A fitted model's guesses (not first-principles results).

At the ML-r²SCAN+rVV10 level, potassium tetrabromogallate (space group No. 2) shows a hole effective mass of 4 m_0.
At the ML-r²SCAN+rVV10 level, C$_9$H$_{14}$N$_4$O$_4$ (space group No. 4) shows a hole effective mass of 9 m_0.
At the ML-DFT-r2SCAN level, K$_4$BaH$_6$ (space group No. 63) shows a hole effective mass of 3.0 m_0.
At the ML-r²SCAN+rVV10 level, Cs$_3$KLi$_3$Tl$_9$Te$_8$ (space group No. 115) shows a hole effective mass of 0.6 m_0.